Within ML-r2SCAN, a dilute Ru solute in Zr (P63/mmc) is found to have an E<sub>sol</sub> relative to the pure solute element of 0.43 eV. Within ML-r2SCAN+rVV10 with HSE06 band edges, Au (111) on top of SnO (001) (litharge type) is found to have an n-type Schottky barrier height of -0.30 eV.